Estimates, from a fitted model

Columns: ML-estimated static dielectric constant; ML-estimated volume per atom [Å³/atom]; ML-estimated high-frequency permittivity; ML-estimated Debye θ [kelvins]
NbO₆TiYb 27.2 11.8 4.64 487
MgZrSb₂O₈ 14.6 11.5 3.91 574
YFe6P3O18 14.0 11.2 4.13 543
SrGaNO 12.8 14.8 4.20 426
Ba2Pr0.2Tb0.8NbCe0.018O6.036 42.5 15.3 4.49 409
cerium molybdenum sulfide (CeMoS₄) 15.9 22 8.8 285
lanthanum copper hafnium oxide (La₂CuHfO₆) 23.3 12.9 4.95 375
BiPr(AsO₄)₂ 21.5 13.6 4.16 362
Ba₄Sb₆S₁₉ 13.5 27 5.8 199
La2NiTeO6 19.1 13.5 4.72 345
KYNiWO₆ 16.0 12.2 4.20 428
strontium lanthanum platinum oxide (Sr₁.₆La₀.₄PtO₄) 15.4 14.4 4.79 339
Ca₆Li₂Ta₂P₂O₁₇ 16.1 12.4 3.30 465
cesium selenide (Cs₂Se) 7.3 44 3.83 114
LaCu0.95Ni0.05O2.012 12.0 17.5 4.29 293
orthorhombic Si₆P₄Cl₂O₅ [P2₁2₁2₁] 6.8 18.9 4.16 353
Sr₂MgSi₀.₁₆Ge₁.₈₄O₇ 8.6 14.8 2.77 416
YTiNbO6 25.2 12.0 4.79 522
gold gallium oxide (Au₀.₆Ga₁.₄O₃) 11.1 11.4 4.52 403
vanadium lead oxide (V₃PbO₈) 31.1 12.7 5.7 361
barium gallium antimonide (Ba₃GaSb₃) 17.0 38 10.4 182
lithium strontium selenide (LiSr₇Se₁₂) 13.5 27 6.1 214
Zn0.91Co2.09O4 10.1 9.5 5.7 558
La₇BP₂O₁₇ 14.8 14.6 3.56 401
gadolinium titanium niobium oxide (GdTiNbO₆) 31.4 12.2 4.97 473
lithium titanium tin oxide (Li₂Ti₂Sn₂O₉) 22.6 11.1 4.21 554
Mn2CoSi2O7 9.1 11.3 3.13 535
calcium niobium tantalum oxide (Ca₅Nb₂Ta₂O₁₅) 34.0 12.6 4.29 486
calcium titanium iridium oxide (Ca₂TiIrO₆) 28.5 11.3 7.6 467
calcium strontium manganese oxide (Ca₀.₇₅Sr₀.₂₅MnO₃) 36.2 10.6 7.0 614
Rb₄Pb₃Br₆Cl₆ 16.1 35 3.57 129
NdNbCu2O6 20.3 12.1 5.00 390